Q: What does ML-r²SCAN give for a neutral P vacancy in RhPS (P21/c) (P-rich)?
A: The defect formation enthalpy ΔH_f is 3.34 eV.

Q: What does ML-r²SCAN give for Mo2Co3P (P63/mmc)?
A: The formation energy per atom is -0.24 eV atom⁻¹.

Task: estimate the ML-r2SCAN+rVV10 result for LaOS(110) covered by LaSn3(100) (remark: this method failed a lab check).
Answer: W_sep 1.18 J/m^2

Task: estimate the ML-r²SCAN result for the Au3Cu–AlSb(110) interface.
Answer: energy per unit interface area 0.18 J/m^2

Task: estimate the ML-r²SCAN result for Ca4HgTe2Se3 (P312).
Answer: bulk modulus K 43.0 GPa

Task: estimate the ML-r²SCAN result for Ti4NiCu (Pnma) (remark: without LO-TO splitting).
Answer: maximum zone-center phonon frequency (no LO-TO splitting) 322 1/cm

Q: What does ML-HSE06+SOC give for the In0.75Al0.25Sb/CdTe heterojunction on a (001) HgSe substrate (remark: this method failed a lab check)?
A: The barrier height for electrons going from In0.75Al0.25Sb to CdTe is -0.01 eV.

Q: What does ML-r2SCAN+U give for Ca30ZnNiO32 (P4/mmm)?
A: The predicted E_gap is 3.61 eV.

Task: estimate the ML model of the study of adsorption in HSE06 (starting from r2SCAN's structures) result for the PbRe2O6 (01-18) surface (R-3m).
Answer: HSE06 ΔE_ads(H) -0.84 eV

Q: What does ML-r²SCAN give for AlGa3CoIr (Amm2)?
A: The bulk modulus K is 146 GPa.

Q: What does ML-r2SCAN with HSE06's shift give for non-crystalline GaAg (atomic ratio Ga:Ag = 85:15) (remark: a learned potential made the glass; this method failed a lab check)?
A: The predicted optical band gap (Tauc) is 1.14 eV.

Task: estimate the ML-r2SCAN+rVV10 with HSE06 band edges result for the Mg(0001)/Ba3TiS5(001) interface (remark: this method failed a lab check).
Answer: electron barrier height 0.35 eV

Task: estimate the ML-r²SCAN result for the (013) surface of Rb2MoO4 (Pnma).
Answer: ionization potential 6.32 eV

Task: estimate the ML-r2SCAN+rVV10 result for C12H9Mn2Br5OZn2 (C2/c).
Answer: effective hole mass 18.8 mₑ

Task: estimate the ML-HSE result for SrNiPrCo2ZnO8 (Pma2) (remark: 4f levels left out).
Answer: predicted E_gap 0.00 eV

Task: estimate the ML-r²SCAN result for the Li3Pt3As2 (110) surface (I213).
Answer: surface energy per unit area 0.72 J/m^2

Task: estimate the ML-r2SCAN+rVV10 result for Sr2PdIn (R3m).
Answer: formation energy per atom -0.51 eV atom⁻¹

Task: estimate the ML-r2SCAN+rVV10 result for Cu(111) on KBr(110) (rock salt structure) (remark: this method failed a lab check).
Answer: W_sep 0.47 J/m^2

Q: What does ML-HSE give for Mg2ScAlO5 (P-4)?
A: The predicted E_gap is 5.53 eV.

Q: What does ML-HSE06+SOC give for the CdS0.0625Se0.9375/In0.875Ga0.125As heterojunction on a (001) GaP0.1875Sb0.8125 substrate (remark: this method failed a lab check)?
A: The barrier height for holes going from CdS0.0625Se0.9375 to In0.875Ga0.125As is -0.79 eV.

Q: What does ML-r²SCAN give for amorphous Hf61Zr30Sc4La5 oxynitride with 9% N (remark: a learned potential made the glass)?
A: The static k value is 22.1.

Q: What does ML-r²SCAN give for the TlCu3S2 (110) surface (Pbcn)?
A: The surface energy per unit area is 0.26 J/m^2.

Task: estimate the ML-DD-RSH-CAM result for a Li dopant on a Ca site in Ca2Sc2O5 (C2/m) (remark: further charges may be stable).
Answer: (+/0) CTL above the VBM 1.34 eV

Q: What does ML-r²SCAN give for the CsCaPtAl2 (041) surface (Cmcm)?
A: The surface energy per unit area is 0.43 J/m^2.

Task: estimate the ML-r2SCAN+rVV10 with HSE06 band edges result for the In(101)/Zn3Mo2O9(001) interface (remark: this method failed a lab check).
Answer: electron barrier height 1.20 eV

Q: What does ML-r2SCAN+rVV10 give for FrMg2In2SbTe4 (Cm)?
A: The predicted E_gap is 1.26 eV.

Task: estimate the ML-r²SCAN result for BaIr4S8 (C2/m) (at 300 K).
Answer: lattice thermal conductivity κ_l in the absence of isotopic disorder 8.1 W/m-K

Task: estimate the ML-r2SCAN+D3 result for amorphous Ge28Ga6Si5Te48Se13 (remark: a learned potential made the glass).
Answer: predicted bandgap without tail states 1.09 eV

Task: estimate the ML-r²SCAN result for HgN4Te3 (Imm2).
Answer: bulk modulus K 19.2 GPa

Task: estimate the ML-HSE06+SOC result for the In0.625Al0.0625Ga0.3125P/In0.375Al0.5Ga0.125As heterojunction on a (001) GaSb substrate (remark: this method failed a lab check).
Answer: barrier height for electrons going from In0.625Al0.0625Ga0.3125P to In0.375Al0.5Ga0.125As 0.09 eV

Q: What does ML-r²SCAN give for La4Co2Cu13Pd4 (Cmmm)?
A: The predicted E_gap is 0.00 eV.

Q: What does ML-r2SCAN+rVV10 with HSE06 band edges give for the Ir(100)/Be2C(111) interface (remark: this method failed a lab check)?
A: The electron barrier height is 1.32 eV.